CsLiReCl6 (P-31c) by ML-r²SCAN shifted to the HSE06 gap => refractive index at 589 nm (along c) 1.79
Mg3 N2 Rh1 Y3 (P-62m, No. 189) by ML-r2SCAN => permittivity at 633 nm (ε2) 10.1